Approximate values: calculated results with some random noise added.

The approximate r2SCAN+rVV10 with HSE06 band edges prediction for the conduction band discontinuity ΔEc (positive if higher in the film) of a film of tetragonal lanthanum copper oxysulfide (001) on palmierite-type Ba₃P₂O₈(0001) is about -1.72 eV.
In the approximate r2SCAN+rVV10 with HSE06 band edges description of a film of cubic germanium(111) on cubic lead fluoride (111), the conduction band discontinuity ΔEc (positive if higher in the film) is -1.98 eV.
Next is a film of orthorhombic molybdenum trioxide (100) on tetragonal zinc silicon arsenide (110), where approximate r2SCAN+rVV10 with HSE06 band edges puts the conduction band discontinuity ΔEc (positive if higher in the film) at about -1.31 eV.
The short answer is that the approximate r2SCAN+rVV10 with HSE06 band edges conduction band discontinuity ΔEc (positive if higher in the film) for P42/mnm SnO2(110) on P42/mnm GeO2(100) is about -1.11 eV.
Approximate r2SCAN+rVV10 with HSE06 band edges conduction band discontinuity ΔEc (positive if higher in the film) for a film of orthorhombic tetraindium tritelluride (100) on tetragonal magnesium fluoride (100): -3.23 eV.
System: Pbcm CaNb2O4(011) on P21/c HfO2(10-1); functional: approximate r2SCAN+rVV10 with HSE06 band edges; conduction band discontinuity ΔEc (positive if higher in the film): about 1.15 eV.
The short answer is that the approximate r2SCAN+rVV10 with HSE06 band edges conduction band discontinuity ΔEc (positive if higher in the film) for a film of silica(001) (P4₁2₁2) on rhombohedral cadmium cyanamide (011̄2) is 1.50 eV.
What does approximate r2SCAN+rVV10 with HSE06 band edges give for the conduction band discontinuity ΔEc (positive if higher in the film) of a film of cubic lanthanum hafnate (110) on rhombohedral Sb₂TeSe₂(0001)? about 3.64 eV.
Approximate r2SCAN+rVV10 with HSE06 band edges conduction band discontinuity ΔEc (positive if higher in the film) for a film of monoclinic Bi₂In₄S₉(001) on trigonal BaMg₂P₂(0001): -0.8 eV.
Approximate r2SCAN+rVV10 with HSE06 band edges conduction band discontinuity ΔEc (positive if higher in the film) for a film of rhombohedral iridium trifluoride (0001) on rhombohedral Ba₃As₂O₈(0001): about -1.11 eV.
Within approximate r2SCAN+rVV10 with HSE06 band edges, the conduction band discontinuity ΔEc (positive if higher in the film) for a film of orthorhombic Ag₂GeS₃(100) on cubic lead fluoride (111) comes to -2.0 eV.
The conduction band discontinuity ΔEc (positive if higher in the film) for a film of hafnium oxide (001) (Pbca) on cubic thallium hexachloroplatinate (100), according to approximate r2SCAN+rVV10 with HSE06 band edges, is 2.05 eV.
We report the approximate r2SCAN+rVV10 with HSE06 band edges conduction band discontinuity ΔEc (positive if higher in the film) for a film of triclinic HZO(001) [baddeleyite (001)] on orthorhombic thallium fluoride (100) as 0.80 eV.
Applied to a film of tetragonal AlInP₂(112) [zincblende (110)] on zircon-type hafnium silicate (101), approximate r2SCAN+rVV10 with HSE06 band edges gives the conduction band discontinuity ΔEc (positive if higher in the film) as about -2.19 eV.
Entry for a film of trigonal calcium magnesium nitride (0001) on orthorhombic tin monosulfide (100): approximate r2SCAN+rVV10 with HSE06 band edges conduction band discontinuity ΔEc (positive if higher in the film) = about 1.33 eV.
Note that the approximate r2SCAN+rVV10 with HSE06 band edges conduction band discontinuity ΔEc (positive if higher in the film) for a film of cubic RbHgF₃(110) on tetragonal magnesium fluoride (110) is -4.3 eV.
If approximate r2SCAN+rVV10 with HSE06 band edges is used for a film of B3 aluminum antimonide (100) on stannite-type Cu₂CdSnTe₄(001), the resulting conduction band discontinuity ΔEc (positive if higher in the film) is 1.62 eV.
